Q: What does ML-r²SCAN and r²SCAN+rVV10 give for orthorhombic Ba5In4Se4S7 (space group No. 44)?
A: The static dielectric constant is 12.0.

Q: What does ML-r²SCAN and r²SCAN+rVV10 give for monoclinic Sr5Sb8 (space group No. 12)?
A: The static dielectric constant is 19.5.

Task: estimate the ML-DFT (r2SCAN) result for triclinic SrNi2Bi6O18 (space group No. 2).
Answer: static dielectric constant 18.6

Q: What does ML-DFT (r2SCAN) give for monoclinic Sc7AlSi14PO46 (space group No. 12)?
A: The static dielectric constant is 8.5.

Task: estimate the ML-DFT (r2SCAN) result for orthorhombic MgB2C2 (space group No. 58).
Answer: static dielectric constant 12.2

Q: What does ML-DFT (r2SCAN) give for BaPrScHfO6 (space group P21)?
A: The static dielectric constant is 29.4.

Task: estimate the ML-r²SCAN0 result for monoclinic Ba2C3O8 (space group No. 14).
Answer: static dielectric constant 7.0

Q: What does ML-DFT (r2SCAN) give for monoclinic W3TeS5 (space group No. 8)?
A: The static dielectric constant is 11.7.

Q: What does ML-r²SCAN+U and HSE06 give for monoclinic NaYCoWO6 (space group No. 4)?
A: The static dielectric constant is 17.0.

Q: What does ML-r²SCAN and r²SCAN+rVV10 give for monoclinic Ra2SiTe2S2 (space group No. 11)?
A: The static dielectric constant is 10.3.

Q: What does ML-r²SCAN and r²SCAN+rVV10 give for tetragonal SrHCl (space group No. 129)?
A: The static dielectric constant is 8.2.

Q: What does ML-r²SCAN and r²SCAN+rVV10 give for orthorhombic Sr2SnTeS3 (space group No. 40)?
A: The static dielectric constant is 11.3.